Wherever a method is named below, the value is a machine-learned estimate of what it would give, not a calculation or measurement. Some random noise has been added.

For NiAl(110) on WSi-terminated W5Si3-structured W5Si3(110) with 5.2 atoms of S per square nanometre trapped beneath the film (remark: not checked against measurements), the work of separation expected from ML-estimated DFT-r2SCAN is 0.83 J/m^2.
The bulk-to-interface segregation energy for substitutional Sb on the Si site at the plane of contact between Sb (arsenic type) and SiGe(110) (remark: an idealized interface), according to ML-estimated DFT-r2SCAN, is -0.77 eV.
What does ML-estimated DFT-HSE06 give for the E_b (neutral defects, positive means attraction) of a vacancy of Cd next to Bi on Te's site in zinc-blende CdTe (F-43m)? 0.3 eV.
The ML-estimated DFT-HSE06 value of the pairing energy for neutral defects (energy released on pairing) for F(Si)-Mn(i) in zinc-blende SiGe (F-43m, modeled as an ordered alloy) is 2.1 eV.
